Mg3Ag2Zn2 (space group Imm2, No. 44), (101) face; ML-r2SCAN; work function φ 3.95 eV
a-Sn0.49Zn0.24W0.16Ga0.11Ox; ML-r²SCAN+rVV10 (remark: a learned potential made the glass); ρ 6.37 g/cm³
a-SiO2/a-HfO2 (oxide layer: 50% In + 50% Sr); ML-r2SCAN (remark: a learned potential made the glass; this method failed a lab check; the HfO2 is largely crystalline); ΔVth -0.776 V
Sr2SnIrSbO8 (space group C2), (001) surface; ML-r2SCAN; ionisation energy 2.65 eV
Sm2O2S(0001) covered by Zr5Ge3(10-10); ML-r²SCAN+rVV10 with HSE06 band edges (remark: this method failed a lab check; 4f levels left out); n-type Schottky barrier height 0.67 eV
Rb2BaPdF6 (space group I4/mmm, No. 139); ML-r²SCAN+U; valence-band hole effective mass 12.3 m0
PdAl (space group P213), (321) surface; ML-r2SCAN; work function φ 4.55 eV
Ag2GaBO4 (space group R-3m, No. 166); ML-r2SCAN; conduction-band effective mass 0.43 m0
SmO2 (space group C2/m); ML-r2SCAN; B0 151 GPa
La3Zn2Ag4As6 (space group P6_3mc, No. 186), v_{La}^{0} defect, lanthanum-rich environment; ML-r2SCAN; E_f 6.12 eV
Sc2Si3O9 (space group P-1); ML-r2SCAN; shear modulus of elasticity 73 GPa
β-Al1.25In0.25Ga0.5O3/β-In0.25Ga1.75O3 on β-Al1.25In0.25Ga0.5O3(001); an ML model of a dielectric-dependent hybrid with spin–orbit coupling (remark: this method failed a lab check); ΔEv (first layer relative to the second layer) -0.24 eV